Zn6LiIn (Pmm2) / ML-r²SCAN / cohesive energy: 1.67 eV atom⁻¹
tetragonal Cu8SiS8 (P-4m2) / ML-r²SCAN / elastic tensor component C11: 127 GPa
tetragonal BaZn2Sn2O7 (I4/mmm) / ML-r²SCAN shifted to the HSE06 gap / n_∞: 1.98
monoclinic RbKCrO4 (P2_1/m) / ML-HSE / predicted smallest valence-to-conduction band separation at the same k-point: 4.68 eV
tetragonal Ba2FeAs (P-4m2) / ML-r²SCAN / maximum atomic magnetic moment μ_max: 2.76 μB
monoclinic ScPt8Ag2 (C2/m) / ML-r²SCAN / imaginary part of the interband dielectric function at 1 eV: 62
SrNiSi (P213) / ML-r²SCAN / Debye temp.: 327 K
orthorhombic NiPd14Ag (Amm2) / ML-r²SCAN / saturation magnetisation μ_0M_s: 0.292 T
Hf3P4 (Pnma) / ML-r²SCAN+rVV10 / DOS at E_F: 0.164 per eV per atom
triclinic K2Rb4Sr3Mo2W4O24 (P-1) / ML-HSE / refractive index anisotropy (Δn): 0.031
orthorhombic RaLuFe2O5 (Pbam) / ML-r²SCAN / min(E_non-FM) − E_FM: -137 meV per magnetic atom
cubic sulfur(VI) oxide (P-43m) / ML-r²SCAN+rVV10 and r²SCAN / total IR intensity: 2425 km/mol
tetragonal K4Li2TiPb4O13 (P4nc) / ML-r²SCAN shifted to the HSE06 gap / refractive index n (λ = 589 nm): 2.12
monoclinic NdTiRuO6 (P2/m) / ML-r²SCAN (remark: 4f moments left out) / magnetization M: 0.000 μ_B/atom
monoclinic NiPtCu2 (C2/m) / ML-r²SCAN / absorption cross section per particle volume (C_abs/V) for a small sphere immersed in water, 400 to 700 nm: 16.6 μm²/μm³
rhombohedral CrZn3P4 (R-3m) / ML-r²SCAN+rVV10 / lowest Drude plasma frequency: 1.24 eV